{"formula": "hexagonal ZnO(0001)A on top of cubic Si(100), lattice match 3", "xc": "ML-r2SCAN+rVV10 with HSE06 band edges", "valence band lineup (film measured from the substrate) [eV]": -1.81}
{"formula": "a-SiO2/(Yb,Gd)Ox/a-HfO2 (Yb:Gd = 75:25 in the interlayer)", "xc": "ML-DFT-r2SCAN", "remark": "a learned potential made the glass; this method failed a lab check; the HfO2 is largely crystalline", "change in threshold voltage [V]": -0.326}
{"formula": "V2MnNa2O7", "sg": "P-421m", "xc": "ML-HSE06, on the structure from r2SCAN+U", "ε_inf": 2.91}
{"formula": "CaGe2Sb2", "sg": "R-3m", "xc": "ML-DFT-r2SCAN", "bulk modulus K [GPa]": 45.2}
{"formula": "PuNi2As4", "sg": "Fddd", "case": "(001) surface", "xc": "ML-DFT-r2SCAN", "surface formation energy [J/m2]": 0.82}
{"formula": "GaSe monolayer supported on graphite", "xc": "ML-r2SCAN+rVV10", "unrelaxed work of adhesion [J/m2]": 0.28}
{"formula": "Lu5Si3/Si(001) Schottky contact, with B segregation", "xc": "ML-DFT-r2SCAN", "γ_int [J/m2]": 0.90}
{"formula": "Cu2Ba2GeF12", "sg": "P-1", "xc": "ML-DFT-HSE06", "ε_inf": 2.29}